Learned estimates of DFT results for materials that may not exist (not calculations).

Formula, Symmetry, Theory, Drude plasma frequency [eV]
Co2Ge2Hf, I4/mmm, ML-DFT-r2SCAN, 3.94
Sc3Pt2Zn3, P-62m, ML-DFT-r2SCAN, 4.14